Surrogate-model predictions

1. hafnon, HfSiO4, interstitial Cu next to interstitial Mn: ML-estimated HSE06 (remark: shallow levels aren't counted) ε(+2/+1) measured down from the conduction band edge 3.35 eV
2. ceria (CeO2), first-neighbour pair formed by the P_Ce substitutional defect and substitutional As on the Ce site: estimated HSE06 (remark: shallow levels aren't counted) ε(0/-2) measured down from the conduction band edge 0.48 eV
3. diamond cubic Si in Fd-3m, Ag at a site normally held by Si paired with the F interstitial at nearest-neighbour distance: ML-HSE06 (remark: shallow levels aren't counted) transition level below conduction band (0/-1) 0.3 eV
4. tetragonal SrTiO$_3$ in I4/mcm, #140, vanadium interstitial next to a B substitutional on Sr: estimated HSE06 (remark: shallow levels aren't counted) (+1/0) charge transition level below the CBM 0.42 eV
5. diamond, N interstitial and a single Fe interstitial side by side: surrogate HSE06 (remark: shallow levels aren't counted) distance of the +1/0 level below the conduction band 2.67 eV
6. InGaZnO4 in P2/m, Na on In's site next to Si on O's site, an ordered alloy: ML-HSE06 (remark: shallow levels aren't counted) charge transition level (+2/0) below the conduction band minimum 0.7 eV
7. rutile SnO2, In replacing a Sn atom next to Li at a Sn site: ML-estimated HSE06 (remark: shallow levels aren't counted) -2/-3 level below the conduction band minimum 0.94 eV
8. beta-Ga2O3, Cl on O's site next to interstitial N: ML-HSE06 (remark: shallow levels aren't counted) ε(+2/0) measured down from the conduction band edge 2.26 eV
9. cubic GaSb, nearest-neighbor pair of a F interstitial and Cl substituting for Sb: ML-estimated HSE06 (remark: shallow levels aren't counted) CBM-referenced depth of ε(+1/-1) 0.13 eV
10. wurtzite GaN in P63mc, Ga_i-K_i pair: ML-HSE06 (remark: shallow levels aren't counted) transition level below conduction band (+2/0) 0.22 eV
11. cubic GaAs, C at a site normally held by As next to Ta at a site normally held by Ga: ML-predicted HSE06 (remark: shallow levels aren't counted) transition level below conduction band (0/-1) 0.11 eV
12. baddeleyite-type HfO2, Mg on Hf's site next to interstitial Be: ML-HSE06 (remark: shallow levels aren't counted) charge transition level (0/-2) below the conduction band minimum 0.67 eV
13. theta-Al2O3, one Sr atom in place of a host Al atom directly beside substitutional Ta on the Al site: ML-estimated HSE06 (remark: shallow levels aren't counted) energy of the 0/-1 transition below the conduction band bottom 1.12 eV
14. 3C-SiC, As at a Si site next to substitutional O on the C sublattice: surrogate HSE06 (remark: shallow levels aren't counted) CBM-referenced depth of ε(+3/+2) 2.11 eV
15. β-Si3N4, interstitial H next to interstitial Li: surrogate HSE06 (remark: shallow levels aren't counted) transition level below conduction band (+2/0) 3.45 eV